Estimates for ideal, clean interfaces

crystal & functional & remark & result \\
\hline
Pd(001) deposited on matlockite-structured BiOCl(001) & ML-estimated r2SCAN+rVV10 & this method failed a lab check: a work of adhesion's change between two substrates & separation work 0.69 J m-2 \\
Fm-3m KBr(100) on Pnma SrIn2O4(001) & ML-estimated r2SCAN+rVV10 & - & ideal work of separation (W_sep) 0.59 J m-2 \\
Li(110) deposited on litharge-structured SnO(001) & ML-estimated r2SCAN+rVV10 & this method failed a lab check: a work of adhesion's change between two substrates & separation work 0.66 J m-2 \\
Sn(100) on LaPO4(010) (monazite structure) & ML-estimated r2SCAN+rVV10 & this method failed a lab check: a work of adhesion's change between two substrates & separation work 0.37 J m-2 \\
P63/mmc Lu(10-10) on P63/mmc C(0001) & ML-estimated r2SCAN+rVV10 & - & ideal work of separation (W_sep) 1.12 J m-2 \\
RuB₂(001) on a trigonal SiO₂(101̄0) substrate & ML-estimated r2SCAN+rVV10 & this method failed a lab check: work of separation & ideal work of separation (W_sep) 2.28 J m-2 \\
Pnma NiGe(001) on P63/mmc Mg(10-10) & ML-estimated r2SCAN+rVV10 & - & ideal work of separation (W_sep) 1.91 J m-2 \\
Zr(101̄1) on a Nb₃Sn(111) substrate & ML-estimated r2SCAN+rVV10 & - & ideal work of separation (W_sep) 3.6 J m-2 \\